Estimated by a model fitted to DFT

compound & symmetry & case & method & result \\
\hline
Hf0.5Zr0.5O2 in hafnia's polar orthorhombic form, with Hf and Zr in alternate (001) planes & - & nearest-neighbour pair of substitutional C on the O site and substitutional I on the O site & ML-HSE06 & binding energy, neutral complex from neutral partners 2.79 eV \\
β-Ga2O3 & C2/m & Al on Ga's site next to Mo on Ga's site & ML-predicted HSE06 & binding energy (positive if they attract) (Al_Ga(0) + Mo_Ga(+1) → Al_Ga–Mo_Ga(+1)) -0.02 eV \\
α-quartz SiO2 & P3221 & one H atom in an interstitial position in the first coordination shell of substitutional Na on the Si site & ML-HSE06 & binding energy of the pair in charge state +2 1.08 eV \\
α-GaN & - & Nb on Ga's site next to interstitial Cu & ML-estimated HSE06 & association energy for Nb_Ga(+1) + Cu_i(+1) → Nb_Ga–Cu_i(+2) -0.01 eV \\
diamond cubic Si & - & Co interstitial paired with a Li_i interstitial & estimated HSE06 & energy released by the reaction Co_i(0) + Li_i(+1) → Co_i–Li_i(+1) 0.13 eV \\
β-Si3N4 & - & substitutional La on the Si sublattice next to a V_Si vacancy & ML-estimated HSE06 & binding energy evaluated at mid-gap 1.02 eV \\
c-In2O3 & - & one K atom in an interstitial position and substitutional N on the O site side by side & ML-predicted HSE06 & neutral complex dissociation energy 1.18 eV \\
θ-Al2O3 & - & C substituting for O in the first coordination shell of substitutional Y on the Al site & ML-predicted HSE06 & binding energy at E_F = mid-gap -0.05 eV \\
h-BN & - & interstitial Cr and a single N atom replacing B on neighbouring sites & ML-predicted HSE06 & energy lowering upon pairing, N_B(0) + Cr_i(0) → N_B–Cr_i(0) 3.71 eV \\
zinc-blende InP & - & first-neighbour pair formed by interstitial Na and one La atom in place of a host In atom & ML-predicted HSE06 & binding energy (positive if they attract) (between neutral defects) 0.08 eV \\
wurtzite ZnO & P6$_3$mc & nitrogen dopant on an oxygen site paired with a vanadium interstitial defect & ML-predicted HSE06 hybrid DFT & binding energy (positive if they attract) (N_O(-1) + vanadium_i(+2) → N_O–vanadium_i(+1)) 1.66 eV \\
diamond-cubic Ge & - & Te_Ge substitution next to a Cu_i interstitial & ML-predicted HSE06 & stabilization energy of the pair in Te_Ge(+2) + Cu_i(+1) + 2 e⁻ → Te_Ge–Cu_i(+1) 0.01 eV \\